# Predictions of a model fitted to DFT (not simulated directly)

[ML-HSE] Sc2CI2 [P-3m1, trigonal]: estimated Eg^dir (with SOC) = 1.27 eV
[ML-r²SCAN+rVV10] C3H3TeO2 [Cmce, orthorhombic]: estimated Eg^dir (with SOC) = 1.69 eV
[ML-HSE] La3O4I [P4/mmm]: estimated Eg^dir (with SOC) = 4.40 eV
[ML-GW (G0W0 from r²SCAN)] Cu2InAlSeTe3 [P1, triclinic]: estimated Eg^dir (with SOC) = 1.07 eV